Surrogate-model predictions

compound & symmetry & system & method & remark & result \\
\hline
wurtzite gallium(III) nitride & - & pair made of substitutional Fe on the Ga site and the Co interstitial & surrogate hybrid DFT (HSE06) & - & binding energy (positive if they attract) (Fermi level at mid-gap) 0.48 eV \\
alpha-quartz germanium oxide & - & pair made of substitutional W on the Ge site and the Cu interstitial & ML-predicted hybrid DFT (HSE06) & shallow levels aren't counted & transition level above valence band (0/-1) 4.53 eV \\
polar orthorhombic hafnium dioxide & #29 & pair made of substitutional F on the O site and substitutional Lu on the Hf site & ML-predicted hybrid DFT (HSE06) & - & binding energy (positive if they attract) (F_O(-1) + Lu_Hf(-1) → F_O–Lu_Hf(-2)) 0.22 eV \\
anatase (titania) & - & pair made of substitutional Sc on the Ti site and the Fe interstitial & estimated hybrid DFT (HSE06) & shallow levels aren't counted & transition level above valence band (+3/+2) 0.66 eV \\
tungstenite (tungsten disulphide) & #194 & pair made of substitutional Fe on the W site and substitutional I on the S site & surrogate hybrid DFT (HSE06) & - & binding energy (positive if they attract) (Fe_W(-2) + I_S(+1) → Fe_W–I_S(-1)) 1.18 eV \\
zinc-blende boron arsenide & - & interstitial Be (Be_i) diffusion, 2+ charge state & estimated DFT (r2SCAN) & - & migration barrier 1.07 eV \\
zinc-blende gallium antimonide & #216 & pair made of substitutional Cu on the Ga site and substitutional Si on the Sb site & estimated hybrid DFT (HSE06) & - & binding energy (positive if they attract) (Cu_Ga(0) + Si_Sb(-1) + h⁺ → Cu_Ga–Si_Sb(0)) 0.03 eV \\
hafnon (hafnium orthosilicate) & - & pair made of substitutional Mg on the Hf site and the N interstitial & ML-hybrid DFT (HSE06) & shallow levels aren't counted & transition level above valence band (+1/0) 1.59 eV \\
monoclinic ZrO2 & P21/c & Ga on Zr's site next to interstitial N & ML-estimated hybrid DFT (HSE06) & - & binding energy (positive if they attract) (Fermi level at mid-gap) 0.97 eV \\
4H-silicon carbide & - & pair made of substitutional Mg on the C site and the F interstitial & ML-estimated hybrid DFT (HSE06) & shallow levels aren't counted & transition level above valence band (+2/+1) 0.63 eV \\
bixbyite yttrium(III) oxide & - & O-vacancy-assisted migration of O-site S, neutral charge state & surrogate DFT (r2SCAN) & - & migration barrier 2.9 eV \\
YOF & R-3m & Hf migration by the vacancy mechanism, rhombohedral, on Y's site, paired with a vacancy of Y, charge -2 & ML-predicted hybrid DFT (HSE06) & - & migration barrier 3.3 eV \\
diamond-cubic Ge & Fd-3m & B on Ge's site next to interstitial Fe & ML-estimated hybrid DFT (HSE06) & - & binding energy (positive if they attract) (between neutral defects) 0.94 eV \\
rhombohedral lanthanum aluminum oxide & - & interstitial Pd (Pd_i) diffusion, neutral charge state & surrogate hybrid DFT (HSE06) & - & migration barrier 1.12 eV \\
rutile stannic oxide & - & pair made of substitutional Cl on the O site and substitutional S on the O site & estimated hybrid DFT (HSE06) & - & binding energy (positive if they attract) (Cl_O(+1) + S_O(0) → Cl_O–S_O(+1)) 0.24 eV \\
silicon-I & - & pair made of a Te substitutional and the Fe interstitial & surrogate hybrid DFT (HSE06) & - & binding energy (positive if they attract) (Te_Si(+2) + Fe_i(0) → Te_Si–Fe_i(+2)) 0.13 eV \\